According to ML-r2SCAN, quasi-harmonic to first order, indium ruthenium oxide (In$_6$Ru$_2$O) in P-3m1 has an average linear CTE at 300 K (r2SCAN) of 13.6 ppm/K.
At the ML-r2SCAN, quasi-harmonic to first order level, AuRu$_3$Sn$_3$Ni$_3$Al$_4$ in Pmmn shows an average linear CTE at 300 K (r2SCAN) of 10.7 ppm/K.
According to ML-r2SCAN, quasi-harmonic to first order, ZrRhPdSn in F-43m has an average linear CTE at 300 K (r2SCAN) of 12.7 ppm/K.
At the ML-r²SCAN level, the V-Ni-Ir compound VNi$_4$Ir in C2/m shows an average linear thermal expansion coefficient at 300 K of 9.3 ppm/K.
According to ML-r²SCAN, yttrium zinc silicide (Y$_2$ZnSi) in P2$_1$/m has an average linear thermal expansion coefficient at 300 K of 10.8 ppm/K.
At the ML-r2SCAN, quasi-harmonic to first order level, barium gallium germanide (Ba$_2$GaGe) in Amm2 shows an average linear CTE at 300 K (r2SCAN) of 16.7 ppm/K.
According to ML-r²SCAN, the V-Ru-Au compound V$_2$RuAu in P4/nmm has an average linear thermal expansion coefficient at 300 K of 9.6 ppm/K.
At the ML-r²SCAN level, scandium titanium nitride (ScTi$_3$N$_4$) in Pm-3m shows an average linear thermal expansion coefficient at 300 K of 7.5 ppm/K.
At the ML-r2SCAN+U level, CaBr$_2$O$_5$ in Pmmn shows an average linear thermal expansion coefficient at 300 K of 21.5 ppm/K.
According to ML-r2SCAN+rVV10, quasi-harmonic to first order, AlY$_3$Te$_3$Se$_3$ in I4$_1$/amd has an average linear CTE at 300 K (r2SCAN) of 9.8 ppm/K.
At the ML-r2SCAN, quasi-harmonic to first order level, barium iridium hydride (Ba$_2$IrH$_5$) in I4mm shows an average linear CTE at 300 K (r2SCAN) of 16.7 ppm/K.
According to ML-r2SCAN+rVV10, quasi-harmonic to first order, La$_4$SiAs$_2$ in I-42d has an average linear CTE at 300 K (r2SCAN) of 11.0 ppm/K.
At the ML-r2SCAN, quasi-harmonic to first order level, Ag$_2$Zn$_6$Sr$_6$As$_4$O$_7$ in Pm shows an average linear CTE at 300 K (r2SCAN) of 13.4 ppm/K.
At the ML-r2SCAN, quasi-harmonic to first order level, the Sm-Pd-Bi compound Sm$_3$Pd$_3$Bi$_4$ in I-43d shows an average linear CTE at 300 K (r2SCAN) of 14.7 ppm/K.
According to ML-r²SCAN, hafnium nitride in P-62m has an average linear thermal expansion coefficient at 300 K of 5.4 ppm/K.
At the ML-r2SCAN, quasi-harmonic to first order level, the Sc-Os-Pt-Au compound Sc$_2$Os$_2$PtAu in P-1 shows an average linear CTE at 300 K (r2SCAN) of 8.2 ppm/K.